Values estimated by a neural network for materials that may not exist:

ML-r²SCAN gives Ca4La3EuAg4 in No. 147 an imaginary part of the interband dielectric function at 1.25 eV of 25.8.

ML-r²SCAN gives LaNi5Ge3 in No. 63 an imaginary part of the interband dielectric function at 1.25 eV of 30.7.

ML-r²SCAN predicts that SrCaPd2Rh2 in No. 164 has an imaginary part of the interband dielectric function at 1.25 eV of 26.0.

ML-r²SCAN predicts that Hf8BN2 in No. 166 has an imaginary part of the interband dielectric function at 1.25 eV of 25.5.

ML-r2SCAN+U gives V4AgIr2O12 in No. 8 an imaginary part of the interband dielectric function at 1.25 eV of 6.8.

ML-r²SCAN predicts that Al4IrH6 in Im-3m has an imaginary part of the interband dielectric function at 1.25 eV of 12.2.

ML-r²SCAN gives CaLaTi14 in No. 123 an imaginary part of the interband dielectric function at 1.25 eV of 35.4.

ML-r²SCAN gives Pd5Cu2Sb in No. 139 an imaginary part of the interband dielectric function at 1.25 eV of 37.8.

ML-r²SCAN predicts that SrCa2Y in No. 11 has an imaginary part of the interband dielectric function at 1.25 eV of 20.8.

ML-r²SCAN gives Mg14PtBi in No. 123 an imaginary part of the interband dielectric function at 1.25 eV of 44.8.

ML-r²SCAN gives Sr8Ga3 in No. 2 an imaginary part of the interband dielectric function at 1.25 eV of 24.1.

ML-r²SCAN gives GaNb4P8 in No. 216 an imaginary part of the interband dielectric function at 1.25 eV of 10.4.

ML-r²SCAN gives Ca4AsMoTe2 in No. 10 an imaginary part of the interband dielectric function at 1.25 eV of 4.52.

ML-r²SCAN predicts that RhCuZnY in No. 216 has an imaginary part of the interband dielectric function at 1.25 eV of 14.1.

ML-r²SCAN gives Y3Ti6VGe8 in I4/mcm an imaginary part of the interband dielectric function at 1.25 eV of 22.4.

ML-r²SCAN predicts that La6SiSe2Po3 in No. 12 has an imaginary part of the interband dielectric function at 1.25 eV of 4.34.

ML-r²SCAN gives VRuPd in No. 36 an imaginary part of the interband dielectric function at 1.25 eV of 51.7.

ML-r²SCAN gives Y3Co8Sn4 in No. 186 an imaginary part of the interband dielectric function at 1.25 eV of 30.7.

ML-r²SCAN gives CaPd3Bi2 in C2/m an imaginary part of the interband dielectric function at 1.25 eV of 24.0.

ML-r²SCAN gives IrCo4Zn2Ge in No. 123 an imaginary part of the interband dielectric function at 1.25 eV of 37.0.

ML-r²SCAN predicts that HfMoN2 in No. 7 has an imaginary part of the interband dielectric function at 1.25 eV of 12.1.

ML-r2SCAN+rVV10 gives InGa2Te4 in No. 111 an imaginary part of the interband dielectric function at 1.25 eV of 1.76.

ML-r2SCAN+rVV10 gives Ta2Se3 in No. 11 an imaginary part of the interband dielectric function at 1.25 eV of 10.6.

ML-r²SCAN gives Y2Mo3Pd in R-3m an imaginary part of the interband dielectric function at 1.25 eV of 42.6.

ML-r²SCAN predicts that YHfFePd6 in No. 40 has an imaginary part of the interband dielectric function at 1.25 eV of 26.3.

ML-r²SCAN predicts that YbPdAl2 in No. 63 has an imaginary part of the interband dielectric function at 1.25 eV of 24.1.

ML-r²SCAN gives Sc3FeGa3 in No. 12 an imaginary part of the interband dielectric function at 1.25 eV of 28.5.

ML-r²SCAN predicts that Hf3Nb9AlRe6Mo2 in R-3m has an imaginary part of the interband dielectric function at 1.25 eV of 42.7.

ML-r²SCAN gives NbNi3B4Rh2 in No. 160 an imaginary part of the interband dielectric function at 1.25 eV of 29.3.

ML-r2SCAN+rVV10 gives BaGeAs2 in I4/mcm an imaginary part of the interband dielectric function at 1.25 eV of 1.81.

ML-r²SCAN predicts that Sr6Al14In7Hg9O42 in No. 12 has an imaginary part of the interband dielectric function at 1.25 eV of 0.492.

ML-r2SCAN+rVV10 predicts that Sr2Ca20Y3Sb25 in No. 139 has an imaginary part of the interband dielectric function at 1.25 eV of 6.4.